Learned estimates of DFT results for possibly hypothetical materials (not simulated directly):

ML-r²SCAN+U run on Ni₂Ge₃Cr(PO₄)₆ (R3) finished: modulus of rigidity = 64 GPa
ML-r²SCAN run on SrAl₃Si (P4/nmm) finished: heat of formation = -0.25 eV/atom
ML-r²SCAN run on RuAl₂Sn₄ (Pmm2) finished: predicted bandgap = 0.00 eV
ML-r²SCAN run on amorphous Mo65Al35 oxide (remark: a learned potential made the glass) finished: static dielectric constant = 9.1
ML-r²SCAN run on Co₁₉Cu₁₄P₆₇ glass (remark: a learned potential made the glass) finished: E_form = -0.10 eV/atom
ML-r²SCAN with HSE06 band edges run on kesterite-type Ag₂ZnGeSe₄, antimony substitutional on germanium (remark: further charges may be stable) finished: E(+/0) - E_VBM = 0.91 eV
ML-r²SCAN run on AcCaBi₃ (Cmce) finished: bulk elastic modulus = 41.9 GPa
ML-r²SCAN run on MnPt₅Cu₂ (I4/mmm) finished: heat of formation = -0.33 eV/atom